# ML estimates for possibly hypothetical materials

formula & space group & method & remark & highest phonon wavenumber at q = 0 (without LO–TO splitting) [cm⁻¹] \\
\hline
B10 Ba13 Cr3 Mn3 O37 & P-1 & ML-r2SCAN+U & without LO-TO splitting & 1328 \\
Cs6 F18 K1 La3 Na2 & P1 & ML-DFT-r2SCAN & without LO-TO splitting & 425 \\
As5 Ba3 Ca4 In1 Te1 & Fd-3m & ML-r2SCAN+rVV10 & without LO-TO splitting & 232 \\
NiGa5 & I4/mcm & ML-DFT-r2SCAN & without LO-TO splitting & 280 \\
H$_{33}$C$_{24}$BrO$_5$ & P1 & ML-DFT-HSE06 & without LO-TO splitting & 3303 \\
Cr2 O7 Sr1 & P-1 & ML-DFT-r2SCAN & without LO-TO splitting & 1048 \\
TiCrB3 & Cmcm & ML-DFT-r2SCAN & without LO-TO splitting & 890 \\
KNi3S3 & P63/m & ML-DFT-r2SCAN & without LO-TO splitting & 385 \\
Cd5 Cs9 I25 K6 & Pnma & ML-r2SCAN+rVV10 & without LO-TO splitting & 173 \\
Ba2 F4 O3 W1 & Cc & ML-DFT-r2SCAN & without LO-TO splitting & 948 \\
Cu3 Hg1 Te4 & P-43m & ML-r2SCAN+rVV10 & without LO-TO splitting & 182 \\
Mn(SO4)F & P-1 & ML-r2SCAN+U & without LO-TO splitting & 1220 \\
NaDy(SeO4)2 & P-1 & ML-DFT-r2SCAN & without LO-TO splitting & 950 \\
Hf3 O14 Sm4 Zr1 & Fd-3m & ML-DFT-r2SCAN & without LO-TO splitting & 789 \\
F4 Ni1 Sr1 & P1 & ML-r2SCAN+U & without LO-TO splitting & 502 \\
B2 Ba1 Se6 Si1 & P1 & ML-DFT-r2SCAN & without LO-TO splitting & 629 \\
LiNd2Mn2Tl2AgSe8 & P-1 & ML-DFT-r2SCAN & without LO-TO splitting & 271 \\
Cu1 Lu2 Na1 Se4 & R3m & ML-r2SCAN+rVV10 & without LO-TO splitting & 219 \\
Li2AcInSe4 & Ama2 & ML-DFT-r2SCAN & without LO-TO splitting & 341 \\
Mg2SnF6 & P-31m & ML-DFT-r2SCAN & without LO-TO splitting & 460 \\
Ag3CuF12 & P-1 & ML-PBEsol+U & without LO-TO splitting & 592 \\
Ba3 Sr1 Te16 Y8 & P4mm & ML-DFT-r2SCAN & without LO-TO splitting & 190 \\
Be1 Cd4 Mg1 S6 & C2/m & ML-r2SCAN+rVV10 & without LO-TO splitting & 508 \\
Co1 Ir3 Ru1 & C2/m & ML-DFT-r2SCAN & without LO-TO splitting & 241 \\